Estimates for ideal, clean interfaces

{"compound": "cubic AlP (110) on an orthorhombic SrSnO3 (001) substrate", "method": "surrogate r²SCAN+rVV10", "work of separation [J/m²]": 2.15}